A fitted model's guesses (not first-principles results):

NaLi2Sr8Ag2Si4I2Cl3 [R-3m] was studied in ML-r2SCAN+rVV10, where its cohesive energy equals 3.59 eV/atom.
Within ML-r²SCAN, Ac2Sc2Ge2N [I4/mmm] is found to have a cohesive energy of 5.20 eV/atom.
Eu5V2O12 [C2/m] was studied in ML-r²SCAN, where its cohesive energy equals 5.99 eV/atom.
Within ML-r2SCAN+rVV10, GdBiO2Br2 [P4mm] is found to have a cohesive energy of 4.86 eV/atom.
Y3MgCuAg2Ge2 [Amm2] was studied in ML-r²SCAN, where its cohesive energy equals 4.03 eV/atom.
Within ML-r²SCAN, Ca2Pd3AlSi4 [P-4m2] is found to have a cohesive energy of 4.58 eV/atom.
Al8Sb7Rh7Se8 [Cmmm] was studied in ML-r²SCAN, where its cohesive energy equals 4.22 eV/atom.
TiCoNi2 [Amm2] was studied in ML-r²SCAN, where its cohesive energy equals 5.03 eV/atom.
GaAl2Si2C2N3 [Imm2] was studied in ML-r²SCAN, where its cohesive energy equals 5.74 eV/atom.
Within ML-r²SCAN, K5HC3N6O6 [Amm2] is found to have a cohesive energy of 4.52 eV/atom.
YZr2Se [P4/nmm] was studied in ML-r2SCAN+rVV10, where its cohesive energy equals 5.65 eV/atom.
ordered ThGe0.125Si0.875 [Cm] was studied in ML-r²SCAN, where its cohesive energy equals 6.04 eV/atom.
Rb2GeBr6 [Fdd2] was studied in ML-r²SCAN, where its cohesive energy equals 2.76 eV/atom.
Sb2(SeO6)(SO4)2 [R-3] was studied in ML-r²SCAN, where its cohesive energy equals 3.95 eV/atom.
Ni5Pb2Ge4 [R-3c] was studied in ML-r2SCAN+rVV10, where its cohesive energy equals 4.39 eV/atom.
Ra4BiOTe [Cmcm] was studied in ML-r2SCAN+rVV10, where its cohesive energy equals 3.82 eV/atom.
Ca2Pd4In3Sb [P-4m2] was studied in ML-r²SCAN, where its cohesive energy equals 3.72 eV/atom.
Within ML-r2SCAN+rVV10, Mg18Ni8BaAlSb8Te12 [Pm] is found to have a cohesive energy of 3.40 eV/atom.
Within ML-r²SCAN, La11Ti5In11Au5 [R3m] is found to have a cohesive energy of 4.09 eV/atom.
Within ML-r²SCAN, Fe6Ru2Al [C2/m] is found to have a cohesive energy of 4.99 eV/atom.
Within ML-r²SCAN, Ag2MoO5 [C2/c] is found to have a cohesive energy of 4.31 eV/atom.
CrTaC [P3m1] was studied in ML-r²SCAN, where its cohesive energy equals 6.67 eV/atom.
Within ML-r²SCAN, La11Y6NiAu [R-3c] is found to have a cohesive energy of 4.11 eV/atom.
Na4Pr4Cu3AgCl24 [P-31c] was studied in ML-r2SCAN+rVV10, where its cohesive energy equals 3.81 eV/atom.
Y4AuCuC2 [P-6m2] was studied in ML-r²SCAN, where its cohesive energy equals 5.31 eV/atom.
Ga3Nb4Zr [P2_1/c] was studied in ML-r²SCAN, where its cohesive energy equals 5.45 eV/atom.
Within ML-r2SCAN+rVV10, La5NiBi2 [Pbam] is found to have a cohesive energy of 4.67 eV/atom.
Within ML-r²SCAN, Zr6CoP2 [P-62m] is found to have a cohesive energy of 5.93 eV/atom.
Within ML-r²SCAN, V4TiSb4 [I4/m] is found to have a cohesive energy of 4.03 eV/atom.
Within ML-r2SCAN+rVV10, Rb2UCr2S6 [C2/m] is found to have a cohesive energy of 4.47 eV/atom.
Within ML-r²SCAN, Hf2CrIn [P4/mmm] is found to have a cohesive energy of 4.75 eV/atom.
Within ML-r2SCAN+rVV10, GaSnSbSe [R3m] is found to have a cohesive energy of 3.23 eV/atom.